## InGaAg2Se4 (I-4, no. 82), Zn incorporated on the In sublattice
ML-HSE06 hybrid DFT results
remark: further charges may be stable
trap level Et − Ev (+/0): 0.01 eV

## winstanleyite (TiTe3O8), Y incorporated on the Te sublattice
ML-DD-RSH-CAM results
remark: further charges may be stable
trap level Et − Ev (+/0): 1.66 eV

## BiY3Se4S2 (P-421m, no. 113), F incorporated on the S sublattice
ML-r2SCAN+rVV10 with HSE06 band edges results
remark: further charges may be stable
trap level Et − Ev (+/0): 1.23 eV

## Ga2InTe3 (C2/m, no. 12), I incorporated on the Te sublattice
ML-r2SCAN+rVV10 with HSE06 band edges results
remark: further charges may be stable
trap level Et − Ev (+/0): 1.19 eV

## HgZn2Be3Mg6S12 (Cc, no. 9), Cl incorporated on the S sublattice
ML-r2SCAN with HSE06 band edges results
remark: further charges may be stable
trap level Et − Ev (+/0): 3.08 eV

## YNaSiO4 (Pnma, no. 62), O monovacancy
ML-DD-RSH-CAM results
remark: further charges may be stable
trap level Et − Ev (+/0): 5.01 eV

## TiMgO3 (R3c, no. 161), La incorporated on the O sublattice
ML-HSE06 hybrid DFT results
remark: further charges may be stable
trap level Et − Ev (+/0): 4.07 eV

## SiC (R3m, no. 160), As incorporated on the Si sublattice
ML-r2SCAN with HSE06 band edges results
remark: further charges may be stable
trap level Et − Ev (+/0): 2.75 eV

## Y2(CN2)3 (R-3c), Ru on Y's site
ML-r2SCAN with HSE06 band edges results
remark: further charges may be stable
trap level Et − Ev (+/0): 1.68 eV

## ordered In1.9375Ga0.0625O3 (R3, no. 146), interstitial Ga
ML-HSE06 hybrid DFT results
remark: further charges may be stable
trap level Et − Ev (+/0): 2.65 eV

## Sc2TeS2 (Immm, no. 71), Te monovacancy
ML-r2SCAN+rVV10 with HSE06 band edges results
remark: further charges may be stable
trap level Et − Ev (+/0): 1.62 eV

## AgNa5P2 (P63/mmc, no. 194), Na antisite on the P site
ML-HSE06 hybrid DFT results
remark: further charges may be stable
trap level Et − Ev (+/0): 0.93 eV

## HgCu2SiTe3Se (Cm, no. 8), Mg incorporated on the Cu sublattice
ML-HSE06 hybrid DFT results
remark: further charges may be stable
trap level Et − Ev (+/0): 0.70 eV

## ordered Sr0.5Ca0.5P (P-62m, no. 189), S incorporated on the P sublattice
ML-r2SCAN+rVV10 with HSE06 band edges results
remark: further charges may be stable
trap level Et − Ev (+/0): 0.14 eV

## Sc2CdO4 (P3m1, no. 156), interstitial O
ML-HSE06 hybrid DFT results
remark: further charges may be stable
trap level Et − Ev (+/0): 0.76 eV

## Ca2SiO4 (P21/c, no. 14), Sm incorporated on the Ca sublattice
ML-r2SCAN with HSE06 band edges results
remark: further charges may be stable; 4f levels left out
trap level Et − Ev (+/0): 5.84 eV